{"compound": "In4As3P", "space_group": "P-43m, No. 215", "system": "H at an interstitial site, in the growth regime where the defect forms most readily", "method": "ML-r2SCAN+rVV10 with HSE06 band edges", "remark": "further charges may be stable", "formation energy with Fermi level at valence band top (charge 0) [eV]": 1.69}
{"compound": "ZnSiP2", "space_group": "I-42d, No. 122", "system": "Fe incorporated on the Zn sublattice, in the growth regime where the defect forms most readily", "method": "ML-r2SCAN with HSE06 band edges", "remark": "further charges may be stable", "formation energy with Fermi level at valence band top (charge 0) [eV]": 0.88}
{"compound": "titanium platinum tin silicide Ti2Pt2SnSi", "space_group": "Pm, No. 6", "system": "Cl incorporated on the Si sublattice, in the growth regime where the defect forms most readily", "method": "ML-r2SCAN with HSE06 band edges", "remark": "further charges may be stable", "formation energy with Fermi level at valence band top (charge 0) [eV]": 2.24}
{"compound": "MgGeSb2", "space_group": "I-42d, No. 122", "system": "Co incorporated on the Mg sublattice, in the growth regime where the defect forms most readily", "method": "ML-r2SCAN+rVV10 with HSE06 band edges", "remark": "further charges may be stable", "formation energy with Fermi level at valence band top (charge 0) [eV]": 1.67}
{"compound": "MgZn2Ag6Pb3Se12", "space_group": "R3, No. 146", "system": "vacancy on the Se sublattice, in the growth regime where the defect forms most readily", "method": "ML-r2SCAN with HSE06 band edges", "remark": "further charges may be stable", "formation energy with Fermi level at valence band top (charge 0) [eV]": 0.91}
{"compound": "AgIn3P2S2", "space_group": "P-4m2, No. 115", "system": "vacancy on the Ag sublattice, in the growth regime where the defect forms most readily", "method": "ML-r2SCAN+rVV10 with HSE06 band edges", "remark": "further charges may be stable", "formation energy with Fermi level at valence band top (charge 0) [eV]": 1.23}
{"compound": "CdGa4As4Se", "space_group": "R3m, No. 160", "system": "As-on-Se antisite defect, in the growth regime where the defect forms most readily", "method": "ML-r2SCAN+rVV10 with HSE06 band edges", "remark": "further charges may be stable", "formation energy with Fermi level at valence band top (charge 0) [eV]": 0.86}
{"compound": "HgBe4Te4Se", "space_group": "Imm2", "system": "As on Se's site, in the growth that favours it most", "method": "ML-r2SCAN+rVV10 with HSE06 band edges", "remark": "further charges may be stable", "formation energy with Fermi level at valence band top (charge 0) [eV]": 0.82}
{"compound": "barium calcium manganese selenide BaCa2MnSe4", "space_group": "Cmcm, No. 63", "system": "Ba-on-Mn antisite defect, in the growth regime where the defect forms most readily", "method": "ML-r2SCAN+rVV10 with HSE06 band edges", "remark": "further charges may be stable", "formation energy with Fermi level at valence band top (charge 0) [eV]": 2.23}
{"compound": "AgInSeS", "space_group": "Cc, No. 9", "system": "N incorporated on the S sublattice, in the growth regime where the defect forms most readily", "method": "ML-r2SCAN+rVV10 with HSE06 band edges", "remark": "further charges may be stable", "formation energy with Fermi level at valence band top (charge 0) [eV]": 3.61}
{"compound": "Ga2SbSe4", "space_group": "P4/nnc, No. 126", "system": "H at an interstitial site, in the growth regime where the defect forms most readily", "method": "ML-r2SCAN+rVV10 with HSE06 band edges", "remark": "further charges may be stable", "formation energy with Fermi level at valence band top (charge 0) [eV]": 1.92}
{"compound": "SiC", "space_group": "P6_3mc, No. 186", "system": "P incorporated on the Si sublattice, in the growth regime where the defect forms most readily", "method": "ML-r2SCAN with HSE06 band edges", "remark": "further charges may be stable", "formation energy with Fermi level at valence band top (charge 0) [eV]": 1.57}
{"compound": "tin telluride SnTe", "space_group": "Pnma, No. 62", "system": "O incorporated on the Te sublattice, in the growth regime where the defect forms most readily", "method": "ML-r2SCAN+rVV10 with HSE06 band edges", "remark": "further charges may be stable", "formation energy with Fermi level at valence band top (charge 0) [eV]": 1.18}
{"compound": "indium gallium oxide In3GaO6", "space_group": "Ia-3, No. 206", "system": "Co incorporated on the Ga sublattice, in the growth regime where the defect forms most readily", "method": "ML-r2SCAN with HSE06 band edges", "remark": "further charges may be stable", "formation energy with Fermi level at valence band top (charge 0) [eV]": 0.62}
{"compound": "Ca3Pr2SeO9", "space_group": "P21", "system": "interstitial O, in the growth that favours it most", "method": "ML-r2SCAN with HSE06 band edges", "remark": "further charges may be stable", "formation energy with Fermi level at valence band top (charge 0) [eV]": 1.97}
{"compound": "barium titanium oxide Ba2Ti3O8", "space_group": "P6_3mc, No. 186", "system": "vacancy on the Ti sublattice, in the growth regime where the defect forms most readily", "method": "ML-r2SCAN with HSE06 band edges", "remark": "further charges may be stable", "formation energy with Fermi level at valence band top (charge 0) [eV]": 4.41}
{"compound": "hafnium selenide HfSe2", "space_group": "P-3m1, No. 164", "system": "Pd incorporated on the Se sublattice, in the growth regime where the defect forms most readily", "method": "ML-r2SCAN+rVV10 with HSE06 band edges", "remark": "further charges may be stable", "formation energy with Fermi level at valence band top (charge 0) [eV]": 1.47}
{"compound": "magnesium vanadium nitride Mg2VN3", "space_group": "Cmc2_1, No. 36", "system": "H at an interstitial site, in the growth regime where the defect forms most readily", "method": "ML-r2SCAN with HSE06 band edges", "remark": "further charges may be stable", "formation energy with Fermi level at valence band top (charge 0) [eV]": 1.68}
{"compound": "LiMg2Sc4InS10", "space_group": "Pbam", "system": "Hf on Sc's site, in the growth that favours it most", "method": "ML-r2SCAN+rVV10 with HSE06 band edges", "remark": "further charges may be stable", "formation energy with Fermi level at valence band top (charge 0) [eV]": 0.73}
{"compound": "mercury zinc sulfide HgZnS2", "space_group": "Pmn2_1, No. 31", "system": "Li incorporated on the Zn sublattice, in the growth regime where the defect forms most readily", "method": "ML-r2SCAN with HSE06 band edges", "remark": "further charges may be stable", "formation energy with Fermi level at valence band top (charge 0) [eV]": 0.76}
{"compound": "copper cadmium tin sulfide Cu2CdSnS4", "space_group": "I-42m, No. 121", "system": "vacancy on the Sn sublattice, in the growth regime where the defect forms most readily", "method": "ML-r2SCAN with HSE06 band edges", "remark": "further charges may be stable", "formation energy with Fermi level at valence band top (charge 0) [eV]": 3.44}
{"compound": "TiGe2O6", "space_group": "C2/c, No. 15", "system": "S incorporated on the Ge sublattice, in the growth regime where the defect forms most readily", "method": "ML-r2SCAN with HSE06 band edges", "remark": "further charges may be stable", "formation energy with Fermi level at valence band top (charge 0) [eV]": 1.05}
{"compound": "bismuth indium sulfide BiIn3S4", "space_group": "Cc, No. 9", "system": "Sn incorporated on the In sublattice, in the growth regime where the defect forms most readily", "method": "ML-r2SCAN+rVV10 with HSE06 band edges", "remark": "further charges may be stable", "formation energy with Fermi level at valence band top (charge 0) [eV]": 0.38}
{"compound": "gallium aluminum antimonide GaAl2Sb3", "space_group": "Cc, No. 9", "system": "vacancy on the Sb sublattice, in the growth regime where the defect forms most readily", "method": "ML-r2SCAN+rVV10 with HSE06 band edges", "remark": "further charges may be stable", "formation energy with Fermi level at valence band top (charge 0) [eV]": 3.00}